These calculated values have been blurred a little, so none is exact.

Our approximate r²SCAN estimate of the binding energy (positive if they attract) (As_Si(+1) + Mg_Si(0) → As_Si–Mg_Si(+1)) for the As–Mg complex (AsSi–MgSi) in α-quartz SiO$_2$ (P3$_2$21) (remark: the host may rearrange around As_Si–Mg_Si(+1); the host may rearrange around Mg_Si(0)) is about 1.0 eV.
We consider the Mg–Mg complex (MgHf–MgHf) in monoclinic HfZrO$_4$ (Pc, ordered alloy) (remark: the host may rearrange around Mg_Hf–Mg_Hf(0); the host may rearrange around Mg_Hf(0)), for which the approximate r²SCAN binding energy (positive if they attract) (Mg_Hf(0) + Mg_Hf(0) → Mg_Hf–Mg_Hf(0)) is about 1.66 eV.
Applied to the Y–Y complex (YZr–YZr) in monoclinic ZrO$_2$ (remark: the host may rearrange around Y_Zr–Y_Zr(+1); the host may rearrange around Y_Zr(+1)), approximate PBE0 gives the binding energy (positive if they attract) (Y_Zr(0) + Y_Zr(+1) → Y_Zr–Y_Zr(+1)) as 1.39 eV.
Note on the La–vacancy complex (LaCa–VCa) in cubic CaF$_2$: binding energy (positive if they attract) (La_Ca(+1) + v_Ca(-2) → La_Ca–v_Ca(-1)) with approximate HSE is about 1.7 eV.
For the Sc–vacancy complex (ScHf–VO) in monoclinic HfZrO$_4$ (Pc, ordered alloy), the approximate r²SCAN binding energy (positive if they attract) (Sc_Hf(0) + v_O(+2) → Sc_Hf–v_O(+2)) is 0.82 eV.
Approximate HSE predicts the binding energy (positive if they attract) (Fermi level at the conduction band's bottom) for the As–O complex (As$_{\mathrm{Ge}}$–O$_{\mathrm{i}}$) in Ge to be about -0.10 eV.
For the C–F complex (CSi–FO) in α-quartz SiO$_2$, the approximate HSE binding energy (positive if they attract) (Fermi level at mid-gap) is 2.3 eV.
According to approximate r²SCAN, the binding energy (positive if they attract) (C_Si(0) + Zn_Si(0) → C_Si–Zn_Si(0)) for the C–Zn complex (CSi–ZnSi) in Si equals 0.3 eV.
Applied to the F–H complex (F$_{\mathrm{O}}$–H$_{\mathrm{i}}$) in ZnO (remark: F_O–H_i(+2) is lower with its parts further apart), approximate PBE0 gives the binding energy (positive if they attract) (F_O(+1) + H_i(+1) → F_O–H_i(+2)) as about -0.41 eV.
